Surrogate-model predictions

Calculations on tetragonal SrCu2O2(100)/cubic SrO(100) with surrogate r2SCAN+rVV10 yield a separation work of 1.4 J/m2. Calculations on orthorhombic TiGe2(111)/trigonal MgAl2C2(0001) with surrogate r2SCAN+rVV10 (remark: this method failed a lab check: work of separation) yield a separation work of 1.2 J/m2. Calculations on face-centered cubic Pd(100)/trigonal Nd2O2S(0001) with surrogate r2SCAN+rVV10 (remark: this method failed a lab check: work of separation) yield a separation work of 1.5 J/m2. Calculations on CrSi2-type NbGe2(10-11)/tetragonal ZrS(001) with surrogate r2SCAN+rVV10 yield a separation work of 1 J/m2. Calculations on sulvanite-type Cu3TaTe4(100)/tetragonal Ba2PbO4(001) with surrogate r2SCAN+rVV10 yield a separation work of 0.8 J/m2. With surrogate r2SCAN+rVV10, we obtain for cubic Ge(110)/L-Mg2NF(101) a separation work of 1.1 J/m2. Calculations on Pm-3m HoRh(110) on Fm-3m PrH2(110) with surrogate r2SCAN+rVV10 yield a separation work of 1.9 J/m2. With surrogate r2SCAN+rVV10, we obtain for hexagonal NbB2(0001)/hexagonal MoTe2(0001) (remark: this method failed a lab check: work of separation) a separation work of 1.9 J/m2.